Estimated by a model fitted to DFT

Crystal  Functional  Remark  Separation work [J/m²]
hexagonal Hf5Si3(0001)/fcc Pt(100) interface  ML-estimated r2SCAN+rVV10  -  6.4
cubic TiW(111) [bcc (111)]/cubic ZnSe(110) interface  ML-estimated r2SCAN+rVV10  this method failed a lab check: work of separation  2.4
tetragonal CuAl2(101)/PbFCl-type CaHBr(001) interface  ML-estimated r2SCAN+rVV10  this method failed a lab check: work of separation  0.2
cubic ScPd3(100)/cubic BAs(110) interface  ML-estimated r2SCAN+rVV10  this method failed a lab check: work of separation  2.4